Approximate values: calculated results with some random noise added.

The short answer is that the approximate PBE0 transition level above valence band (-2/-3) for the aluminum vacancy neighboring a hafnium dopant on an aluminum site in theta-Al2O3 (C2/m, monoclinic) (remark: at or just beyond a band edge in HSE06) is 7.02 eV.
In the case of InP/In0.4375Ga0.5625As0.75P0.25 on InP(110), the hole barrier from the first layer into the second from approximate HSE06 + spin-orbit coupling is -0.20 eV.
If you need the binding energy (positive if they attract) (between neutral defects) for an interstitial hydrogen atom neighboring the indium vacancy in cubic In2O3, approximate hybrid DFT (HSE06) gives 2.1 eV.
In the approximate DFT (r2SCAN) description of vacancy-mediated tantalum diffusion on the hafnium sublattice in polar orthorhombic HfO2 (-3 charge state), the top of the highest hop in which the guest moves is about 2.06 eV.
Result for a nitrogen dopant on an arsenic site neighboring antisite gallium on the arsenic sublattice in ZB GaAs, approximate hybrid DFT (HSE06) level, binding energy (positive if they attract) (Ga_As(+1) + N_As(0) → Ga_As–N_As(+1)): about 0.53 eV.
